Machine-learning estimates, not calculations

## Ac (100)/Ru (0001) junction
ML-estimated r²SCAN+rVV10 results
work of separation: 3.13 J/m²

## Ta4AlC3 (0001)/FePd (001) junction
ML-estimated r²SCAN+rVV10 results
work of separation: 4.97 J/m²

## NbIr3 (100)/Ni (100) junction
ML-estimated r²SCAN+rVV10 results
work of separation: 5.38 J/m²

## Sb (01-15)/MoP2 (021) junction
ML-estimated r²SCAN+rVV10 results
work of separation: 1.47 J/m²

## Ti3AlC2 (0001)/SrCO3 (001) junction
ML-estimated r²SCAN+rVV10 results
remark: this method failed a lab check: work of separation
work of separation: 0.96 J/m²

## fcc Co (111)/Ba2MgWO6 (111) junction
ML-estimated r²SCAN+rVV10 results
remark: this method failed a lab check: work of separation
work of separation: 0.83 J/m²

## ZrSi2 (021)/TbZn (111) junction
ML-estimated r²SCAN+rVV10 results
work of separation: 2.64 J/m²

## V3Ge (110)/PdGa (110) junction
ML-estimated r²SCAN+rVV10 results
work of separation: 4.73 J/m²